Output of a DFT surrogate for possibly hypothetical materials (not simulated directly):

With ML-r²SCAN, we obtain for MoPt2Si3 on Cd2SeTe(001) an interface energy E_int of 0.88 J/m². Calculations on Hf5Ge3 on GaAs(001) with ML-r²SCAN yield an interface energy E_int of 0.31 J/m². Calculations on the interface between TaNi3 and c-BN (110) with ML-r²SCAN yield an interface energy E_int of 3.89 J/m². Calculations on Sc5Si3 on Si(111), with segregated Er with ML-r²SCAN yield an interface energy E_int of 0.25 J/m². Calculations on the interface between CaAg and AlN (0001) with ML-r²SCAN yield an interface energy E_int of 1.45 J/m². Calculations on the interface between Sr and CdZnTe2 (110) with ML-r²SCAN yield an interface energy E_int of -3.61 J/m². Calculations on the interface between YAg and ZnS (110) with ML-r²SCAN yield an interface energy E_int of -2.07 J/m². With ML-r²SCAN, we obtain for the interface between NiSi and 4H-SiC (0001) an interface energy E_int of 1.94 J/m². Calculations on the interface between ScRe2 and Ge (110) with ML-r²SCAN yield an interface energy E_int of 0.27 J/m². Calculations on the interface between Sn and 6H-SiC (0001) with ML-r²SCAN yield an interface energy E_int of 1.60 J/m². With ML-r²SCAN, we obtain for the interface between VSb2 and GaN (000-1) an interface energy E_int of 1.33 J/m². Calculations on the interface between YSn3 and AlSb (001) with ML-r²SCAN yield an interface energy E_int of 0.05 J/m². Calculations on the interface between Zr and InGaP2 (001) with ML-r²SCAN yield an interface energy E_int of -2.30 J/m². Calculations on the interface between WNi4 and diamond (111) with ML-r²SCAN yield an interface energy E_int of 3.32 J/m². Calculations on Nb3Ga2 on GaN(0001) with ML-r²SCAN yield an interface energy E_int of 1.71 J/m². Calculations on the interface between YZn12 and SiGe (001) with ML-r²SCAN yield an interface energy E_int of 0.84 J/m². Calculations on the interface between ZrCu5 and diamond (110) with ML-r²SCAN yield an interface energy E_int of 3.46 J/m². With ML-r²SCAN, we obtain for the interface between ScSi and ZnO (000-1) an interface energy E_int of -5.20 J/m². Calculations on YPt2 on α-Ga2O3(0001) with ML-r²SCAN yield an interface energy E_int of -1.52 J/m². Calculations on the interface between Cr3Si and Ga2AsSb (001) with ML-r²SCAN yield an interface energy E_int of 2.00 J/m². With ML-r²SCAN, we obtain for the interface between MgRh and AlGaN2 (10-10) an interface energy E_int of 1.49 J/m². Calculations on the interface between RhSn and β-Ga2O3 (100) with ML-r²SCAN yield an interface energy E_int of 1.43 J/m². Calculations on α-FeSi2 on α-Ga2O3(11-20) with ML-r²SCAN yield an interface energy E_int of -2.03 J/m². With ML-r²SCAN, we obtain for the interface between Au3Zn and Ge (111) an interface energy E_int of 0.47 J/m². With ML-r²SCAN, we obtain for the interface between WIr3 and AlGaN2 (0001) an interface energy E_int of 1.97 J/m². With ML-r²SCAN, we obtain for the interface between PdSb2 and AlGaN2 (0001) an interface energy E_int of 1.73 J/m². Calculations on YSi on CdS(0001) with ML-r²SCAN yield an interface energy E_int of -1.85 J/m². Calculations on the interface between Mg5Ga2 and ZnO (10-10) with ML-r²SCAN yield an interface energy E_int of -2.95 J/m². With ML-r²SCAN, we obtain for the interface between HfRh3 and AlGaN2 (000-1) an interface energy E_int of 1.57 J/m². Calculations on the interface between Gd5Si3 and Ge (110) with ML-r²SCAN yield an interface energy E_int of -0.72 J/m². With ML-r²SCAN, we obtain for the interface between PdZn and AlAs (110) an interface energy E_int of 0.94 J/m². With ML-r²SCAN, we obtain for the interface between YPt2 and 4H-SiC (0001) an interface energy E_int of 1.19 J/m².